{"compound": "MgS₁₋ₓSeₓ (x = 0.125)/GaAs heterostructure, pseudomorphic on ZnSe(001)", "method": "ML-HSE06 + SOC", "remark": "this method failed a lab check", "ΔEc (GaAs relative to MgS₀.₈₇₅Se₀.₁₂₅) [eV]": -0.5}
{"compound": "InP/In₀.₄₃₇₅Al₀.₁₈₇₅Ga₀.₃₇₅As₀.₆₈₇₅Sb₀.₃₁₂₅ heterostructure, pseudomorphic on Al₀.₅₆₂₅Ga₀.₄₃₇₅Sb(001)", "method": "ML-HSE06 + SOC", "remark": "this method failed a lab check", "ΔEc (In₀.₄₃₇₅Al₀.₁₈₇₅Ga₀.₃₇₅As₀.₆₈₇₅Sb₀.₃₁₂₅ relative to InP) [eV]": 0.0}
{"compound": "Cd0.0625Mg0.9375Se0.6875Te0.3125/InAs on InAs(001)", "method": "ML-HSE06 + SOC", "remark": "this method failed a lab check", "ΔEc (InAs relative to Cd₀.₀₆₂₅Mg₀.₉₃₇₅Se₀.₆₈₇₅Te₀.₃₁₂₅) [eV]": -1.4}
{"compound": "Si₁₋ₓGeₓ (x = 0.3125)/In₀.₀₆₂₅Al₀.₄₃₇₅Ga₀.₅As heterostructure, pseudomorphic on Si(001)", "method": "ML-HSE06 + SOC", "remark": "this method failed a lab check", "ΔEc (In₀.₀₆₂₅Al₀.₄₃₇₅Ga₀.₅As relative to Si₀.₆₈₇₅Ge₀.₃₁₂₅) [eV]": 0.3}
{"compound": "Si₁₋ₓGeₓ (x = 0.59375)/InₓGa₁₋ₓAs (x = 0.8125) heterostructure, pseudomorphic on Si₀.₄₆₈₇₅Ge₀.₅₃₁₂₅(110)", "method": "ML-HSE06 + SOC", "remark": "this method failed a lab check", "ΔEc (In₀.₈₁₂₅Ga₀.₁₈₇₅As relative to Si₀.₄₀₆₂₅Ge₀.₅₉₃₇₅) [eV]": -0.4}
{"compound": "InₓGa₁₋ₓAs (x = 0.25)/InₓAl₁₋ₓAs (x = 0.25) heterostructure, pseudomorphic on GaAs(001)", "method": "ML-HSE06 + SOC", "remark": "this method failed a lab check", "ΔEc (In₀.₂₅Al₀.₇₅As relative to In₀.₂₅Ga₀.₇₅As) [eV]": 0.4}
{"compound": "In0.5Ga0.5P/In0.25Ga0.75As on In0.5625Ga0.4375As(110)", "method": "ML-HSE06 + SOC", "remark": "this method failed a lab check", "ΔEc (In₀.₂₅Ga₀.₇₅As relative to In₀.₅Ga₀.₅P) [eV]": -0.3}
{"compound": "In0.4375Al0.5625As0.875P0.125/In0.8125Al0.1875As on InP(001)", "method": "ML-HSE06 + SOC", "remark": "this method failed a lab check", "ΔEc (In₀.₈₁₂₅Al₀.₁₈₇₅As relative to In₀.₄₃₇₅Al₀.₅₆₂₅As₀.₈₇₅P₀.₁₂₅) [eV]": -0.6}